Estimates from a network trained on simulations for known or invented materials (not simulated directly):

Crystal, Symmetry, Case, Theory, Remark, Result
(10-12) trigonal ScNb2N3 surface, #164, -, an ML model of the study of adsorption in HSE06+D4 (starting from r²SCAN's structures), -, energy of adsorption of fluorine from D4-corrected HSE06 -2.11 eV
W(110) contact to SnSe2 monolayer, -, -, ML-r²SCAN+rVV10 with HSE06 band edges, this method failed a lab check, n-SBH 0.50 eV
tetragonal Ni7GaB2, #139, -, ML-r²SCAN, -, resistivity ρ at 300 K 17.6 μΩ·cm
tetragonal Pt2ZnSi2, #139, -, ML-r²SCAN, -, bare plasma frequency ω_pl 5.82 eV
a-Al2O3–TaY interface, -, -, ML-r²SCAN, a learned potential made the glass; this method failed a lab check, effective work function 3.39 eV
RuB2 on a CdZnTe2(001) substrate, -, -, ML-r²SCAN, -, γ_int 1.58 J/m^2
orthorhombic Ba2Zn3Ge, #69, -, ML-r²SCAN, -, predicted bandgap energy 0.00 eV
rhombohedral bismuth, #166, Sr in dilute solid solution, ML-r²SCAN+rVV10, -, E_sol relative to the pure solute element -1.23 eV
hexagonal Cs3Ta2Cl9, #194, -, ML-r²SCAN+U+rVV10, -, predicted bandgap energy 1.19 eV
Ti14Al12VZn8, P4/m, -, ML-r²SCAN, -, shear modulus μ 75 GPa
a-Al2O3–AlZn interface, -, -, ML-r²SCAN, a learned potential made the glass, W_sep (unrelaxed) 1.41 J/m^2
rhombohedral Ni2FeRh3, #166, -, ML-r²SCAN, -, bare plasma frequency ω_pl 5.17 eV
CsRbMgSn, P21/m, -, ML-r²SCAN, -, effective mass of electrons 0.35 m₀
K0.5Ag0.5TaO3/K0.5Na0.5Ta0.75Nb0.25O3 heterojunction on SrTiO3(001), -, -, an ML model of a dielectric-dependent hybrid+SOC, this method failed a lab check, hole barrier from K0.5Ag0.5TaO3 into K0.5Na0.5Ta0.75Nb0.25O3 0.44 eV
triclinic AgGe4Bi2Se8, #1, "V_Bi center, under the most favorable growth conditions for the defect", ML-r²SCAN with HSE06 band edges, further charges may be stable, formation energy with the Fermi level at midgap 0.36 eV
(Al2O3)0.562(ZrO2)0.344(TiO2)0.094 glass, -, -, ML-r²SCAN, a learned potential made the glass, static dielectric constant 12.5
"Ti3SiC2(10-12) [P63/mmc]/KNdTe2(10-11) [R-3m] stack, fit 2", -, -, ML-r²SCAN+rVV10, this method failed a lab check, separation work 0.98 J/m^2
(11-24) hexagonal LaRuInH2 surface, #194, -, ML-r²SCAN, -, E_vac − E_F 3.57 eV
(010) orthorhombic La3AuZn surface, #63, -, ML-r²SCAN, -, E_vac − E_F 2.83 eV
largely disordered WTl on amorphous ZrO2 with 2 O/nm² between them, -, -, ML-r²SCAN, a learned potential made the glass; this method failed a lab check, effective work function 4.17 eV
"W5Si3 on a Si(111) substrate, with interfacial P", -, -, ML-r²SCAN with HSE06 band edges, this method failed a lab check, n-SBH 0.41 eV
(Al2O3)0.414(HfO2)0.256(SiO2)0.241(Ta2O5)0.09 glass, -, -, ML-r²SCAN+rVV10, a learned potential made the glass, modulus of elasticity in tension 127 GPa
K0.5Na0.5Ta0.5Nb0.5O3/SrSnO3 heterojunction on PrScO3(001), -, -, an ML model of a dielectric-dependent hybrid+SOC, this method failed a lab check, electron barrier from K0.5Na0.5Ta0.5Nb0.5O3 into SrSnO3 0.42 eV
NbCr2 on an In2AsP(110) substrate, -, -, ML-r²SCAN, -, γ_int 0.47 J/m^2